Task: estimate the ML-r²SCAN result for strontium calcium hydride (Sr2CaH6) (P-3m1).
Answer: hole effective mass in the ab plane 0.55 m₀

Task: estimate the ML-r²SCAN result for Hg2Rh2SnS6 (P-31m).
Answer: hole effective mass in the ab plane 1.46 m₀

Q: What does ML-r²SCAN give for Ba2PbSe4 (P42/nmc)?
A: The hole effective mass in the ab plane is 1.18 m₀.

Q: What does ML-r2SCAN+U give for bismuth iron scandium oxide (BiFe2ScO6) (R3)?
A: The hole effective mass in the ab plane is 2.19 m₀.

Task: estimate the ML-r2SCAN+U result for Mn3Ge2O8 (I-4).
Answer: hole effective mass in the ab plane 9.7 m₀

Task: estimate the ML-r²SCAN result for CsGeIO6 (P312).
Answer: hole effective mass in the ab plane 10.1 m₀

Task: estimate the ML-r²SCAN result for cerium sodium titanium oxide (CeNa2Ti2O7) (I4/mmm).
Answer: hole effective mass in the ab plane 1.81 m₀

Task: estimate the ML-r²SCAN result for strontium magnesium tetrafluoride (I4/mcm).
Answer: hole effective mass in the ab plane 8.5 m₀

Task: estimate the ML-r²SCAN result for palladium(II) metaarsenate (P-31m).
Answer: hole effective mass in the ab plane 6.8 m₀

Task: estimate the ML-r²SCAN result for lanthanum scandium zirconium oxide (La3ScZr4O14) (R-3m).
Answer: hole effective mass in the ab plane 1.90 m₀

Q: What does ML-r2SCAN+rVV10 give for Fr2HCl (R-3m)?
A: The hole effective mass in the ab plane is 5.4 m₀.

Task: estimate the ML-r2SCAN+rVV10 result for rubidium potassium thorium chloride (RbKThCl6) (P-31c).
Answer: hole effective mass in the ab plane 25.1 m₀

Q: What does ML-r2SCAN+rVV10 give for rubidium silver sulfide (RbAgS) (P6_3/mmc)?
A: The hole effective mass in the ab plane is 0.35 m₀.

Q: What does ML-r2SCAN+rVV10 give for lead magnesium sulfide (PbMgS2) (P4/mmm)?
A: The hole effective mass in the ab plane is 0.286 m₀.

Q: What does ML-r2SCAN+rVV10 give for CsMnIF2 (P4/mbm)?
A: The hole effective mass in the ab plane is 2.34 m₀.

Task: estimate the ML-r²SCAN result for NaMnAsSe3 (P4322).
Answer: hole effective mass in the ab plane 2.66 m₀

Q: What does ML-r2SCAN+rVV10 give for cesium silver bromide (CsAgBr2) (I4/mcm)?
A: The hole effective mass in the ab plane is 1.60 m₀.

Task: estimate the ML-r2SCAN+U result for Cu3WO6 (R-3).
Answer: hole effective mass in the ab plane 8.6 m₀

Q: What does ML-r²SCAN give for indium nickel gallium sulfide (In3NiGaS7) (P6_3)?
A: The hole effective mass in the ab plane is 4.4 m₀.

Task: estimate the ML-r²SCAN result for Ba2CuSi2O7 (P-42_1m).
Answer: hole effective mass in the ab plane 9.5 m₀

Task: estimate the ML-r2SCAN+rVV10 result for LiY3Tl4Pb4Cl24 (P-31c).
Answer: hole effective mass in the ab plane 3.06 m₀

Q: What does ML-r2SCAN+rVV10 give for CdK6Br8 (R-3)?
A: The hole effective mass in the ab plane is 10.2 m₀.

Task: estimate the ML-r2SCAN+rVV10 result for magnesium beryllium telluride (MgBeTe2) (P3m1).
Answer: hole effective mass in the ab plane 0.57 m₀

Q: What does ML-r2SCAN+rVV10 give for Ga5Si2Ag3Sn3Te18 (I-4)?
A: The hole effective mass in the ab plane is 1.06 m₀.

Task: estimate the ML-r2SCAN+rVV10 result for ordered Cs0.5Rb0.5TlSe (P-3m1).
Answer: hole effective mass in the ab plane 0.84 m₀

Task: estimate the ML-r2SCAN+rVV10 result for CeH2I2 (R-3m).
Answer: hole effective mass in the ab plane 1.39 m₀

Task: estimate the ML-r²SCAN result for sodium thallium chloride (Na3TlCl6) (R3).
Answer: hole effective mass in the ab plane 8.6 m₀

Q: What does ML-r2SCAN+U+rVV10 give for strontium manganese oxide (SrMn3O7) (R-3)?
A: The hole effective mass in the ab plane is 5.1 m₀.

Q: What does ML-r2SCAN+rVV10 give for TlCdSbCl6 (P312)?
A: The hole effective mass in the ab plane is 1.79 m₀.

Q: What does ML-r2SCAN+rVV10 give for ordered Cs0.5K0.5TlTe (P-3m1)?
A: The hole effective mass in the ab plane is 0.63 m₀.

Q: What does ML-r²SCAN give for As2FeTi2O8 (P-4m2)?
A: The hole effective mass in the ab plane is 12.6 m₀.

Q: What does ML-r²SCAN give for copper bismuth oxide (Cu25Bi3O18) (P-3)?
A: The hole effective mass in the ab plane is 5.9 m₀.